Calculated results with some random noise added

| compound | symmetry | case | functional | remark | result |
|---|---|---|---|---|---|
| tetragonal TiSrO3 | I4/mcm | complex formed by the strontium vacancy and an interstitial hydrogen atom | approximate HSE06 hybrid DFT | sensitive to the host's soft mode; the perfect host can distort, which the reference lacks; the host may rearrange around v_Sr–H_i(+1) | transition level above valence band (+1/-1) 0.9 eV |
| Ge | - | complex formed by aluminum on a lattice site and gallium on a lattice site | approximate HSE06 hybrid DFT | Al_Ge–Ga_Ge(0) may not be converged; Al_Ge–Ga_Ge(-1) may not be converged | transition level above valence band (0/-1) 0.31 eV |
| Si | - | complex formed by gold on a lattice site and an interstitial iron atom | approximate HSE06 hybrid DFT | - | transition level above valence band (+1/0) 0.11 eV |
| hafnon (HfSiO4) | - | complex formed by substitutional titanium on the hafnium site and the oxygen vacancy | approximate HSE06 hybrid DFT | - | transition level above valence band (+1/0) 3.76 eV |
| 3C-SiC | - | complex formed by substitutional oxygen on the carbon site and the carbon vacancy | approximate HSE06 hybrid DFT | - | transition level above valence band (+1/0) 1.7 eV |
| quartz (SiO2) | P3_221 | complex formed by substitutional sulfur on the oxygen site and the oxygen vacancy | approximate HSE06 hybrid DFT | S_O–v_O(+2) has rearranged away from the named sites; S_O–v_O(+2) may not be converged | transition level above valence band (+2/0) 2.99 eV |
| bixbyite In2O3 | Ia-3 | complex formed by substitutional tin on the indium site and the indium vacancy | approximate HSE06 hybrid DFT | the host may rearrange around Sn_In–v_In(+1) | transition level above valence band (+1/-2) 2.2 eV |
| AlN | - | complex formed by substitutional boron on the aluminum site and substitutional scandium on the aluminum site | approximate HSE06 hybrid DFT | - | transition level above valence band (+1/0) 1.31 eV |
| monoclinic HfO2 | P2_1/c | complex formed by substitutional titanium on the hafnium site and an interstitial nitrogen atom | approximate HSE06 hybrid DFT | Ti_Hf–N_i can rearrange into a lower defect | transition level above valence band (+1/-1) 3.09 eV |
| hexagonal BN | - | complex formed by a nitrogen antisite on the boron site and substitutional oxygen on the nitrogen site | approximate HSE06 hybrid DFT | some electrons of N_B–O_N(-2) may be the host's own | transition level above valence band (-1/-2) 4.47 eV |
| monoclinic ZrO2 | P2_1/c | complex formed by substitutional germanium on the zirconium site and an interstitial fluorine atom | approximate HSE06 hybrid DFT | Ge_Zr–F_i can rearrange into a lower defect | transition level above valence band (0/-1) 1.55 eV |
| alpha-Al2O3 | R-3c | complex formed by substitutional chlorine on the oxygen site and substitutional zirconium on the aluminum site | approximate HSE06 hybrid DFT | - | transition level above valence band (+2/+1) 5.22 eV |